At the ML-r2SCAN+rVV10 shifted to the HSE06 gap level, triclinic C22H24N2O6S (P1) shows a predicted absorption onset energy minus bandgap of 0.04 eV.
According to ML-r2SCAN+rVV10 and r2SCAN, trigonal calcium cadmium telluride (Ca2CdTe3) (P-3m1) has a max. polar LO freq. of 221 1/cm.